Neural-network predictions for real and hypothetical materials.

With ML-r²SCAN, we obtain for V<sub>4</sub>RuC<sub>4</sub> (space group Cmmm) an ε″ (interband, 1.5 eV) of 31.4.

With ML-r2SCAN+rVV10, we obtain for SbTe2 (space group R-3m) an ε″ (interband, 1.5 eV) of 11.8.

Calculations on AlV3CuMo2 (space group Fmm2) with ML-r²SCAN yield a current spin polarization of -2 %.

With ML-r2SCAN+rVV10 with HSE06 band edges, we obtain for NiAl(110) [Pm-3m] on ZnSe(110) [F-43m] (remark: this method failed a lab check) a hole Schottky barrier of 1.66 eV.